Estimates, from a fitted model

For each compound: ML-estimated electron affinity E_A [eV]; ML-estimated band gap [eV]; ML-estimated formation enthalpy per atom [eV/atom]
barium cadmium mercury telluride Ba2Cd2HgTe5: 3.49 1.3 -1.04
Ba3PdF8: 2.89 3.3 -3.52
potassium silicide KSi2: 2.53 1.1 -0.11
Li7N2Cl: 1.92 2.7 -0.77
NbHBr6: 4.97 2.1 -0.81
Fe2S3 (iron sesquisulfide): 4.41 0.8 -0.54
CsN2Sb: 1.90 2.6 0.07
BaS3Se3TeZn3: 3.42 2.2 -0.90
SnGeSe: 4.09 0.73 -0.24
SbP2N3SI10 [Pnma]: 4.00 1.7 -0.01
magnesium manganese oxide Mg0.05Mn1.95O: 3.05 1.6 -1.23
BeGe2Se5: 4.14 2.2 -0.47
STe: 4.36 1.4 0.00
palladium cobalt sulfide Pd0.8924Co0.0776S2: 4.70 0.8 -0.28
Ni0.2Co1.8Te3O8: 3.06 3.5 -1.22
SrH5CI3Sb2: 3.49 1.8 -0.41
BaAg2Si0.98Sn0.02S4 [I222]: 3.60 2.3 -1.05
zinc tin nitride Zn0.43Sn1.57N2: 4.15 1.4 0.01
ZnHgC4(SO)4: 3.29 3.3 -0.64
H6PdCNCl3: 3.93 2.7 -0.50
lanthanum yttrium telluride La0.4Y1.6Te3: 4.25 0.79 -1.64
CsCCl3: 2.10 5.2 -1.13
SrSi7As10: 3.77 1.1 -0.26